Read every value below as a machine-learned estimate of what the stated method would give, not as a calculation or measurement. Some random noise has been added.

The short answer is that the estimated r2SCAN+rVV10 work of separation for Au (111)/RuO2 (110) (rutile type) with 9.4e14 atoms/cm² of manganese between film and substrate (remark: this method has passed no lab check, and failed one on pairs that react) is 2.3 J m⁻².
The estimated r2SCAN data give the impurity-modified work of separation for TiN (001) bonded to WC-terminated W2C (110) (ζ-Fe2N type) with a sheet density of 1.1e15 chlorine atoms per cm² in between (remark: not checked against measurements) as about 1.2 J m⁻².
Method: estimated r2SCAN+rVV10; property: relaxed work of adhesion; structure: Au (111) bonded to BaSO4 (100) (baryte type) with 4.3 boron atoms per square nanometre in between (remark: this method failed a lab check: a work of adhesion's change between two substrates); value: 0.68 J m⁻².
We consider CuPd (110)/IrO2 (100) (rutile type) with zirconium at an areal density of 5.9 nm^-2 between film and substrate (remark: this method has passed no lab check, and failed one on pairs that react), for which the estimated r2SCAN+rVV10 impurity-modified work of separation is 1.7 J m⁻².
For reference, the estimated r2SCAN work of separation (relaxed, with the impurity staying on whichever surface gives the lower energy) for In (101) on MoN (0001) (δ-MoN type) with 9.7e14 atoms/cm² of boron trapped beneath the film (remark: not checked against measurements) is 0.50 J m⁻².
System: C-terminated WC (0001) (tungsten carbide type) coated with Au (001), with fluorine at 0.82 monolayer coverage at the boundary (remark: this method has passed no lab check, and failed one on pairs that react); functional: estimated r2SCAN+rVV10; separation energy per unit area (after relaxation, impurity kept on the side that minimizes the energy): 0.7 J m⁻².
As for a layer of La (111) on a substrate of Ti2N (101) (anti-rutile type) with 10.5 atoms of nitrogen per square nanometre sandwiched between them (remark: this method has passed no lab check, and failed one on pairs that react), the film-substrate work of separation (including relaxation, with the impurity remaining on the surface where it is more stable) with estimated r2SCAN+rVV10 comes out at 3.1 J m⁻².
The estimated r2SCAN separation energy per unit area (after relaxation, impurity kept on the side that minimizes the energy) for the Cr (110)/Si2N2O (110) (sinoite type) interface after the addition of 4.6e14 atoms/cm² of carbon (remark: not checked against measurements) is 2.0 J m⁻².
Estimated r2SCAN+rVV10 | the interface between Ru (0001) and Al2SiO5 (001) (andalusite type) containing 3/4 ML of boron (remark: this method failed a lab check: a work of adhesion's change between two substrates) | relaxed separation work (lower of the values for leaving the impurity on the film or on the substrate) | about 1.7 J m⁻²
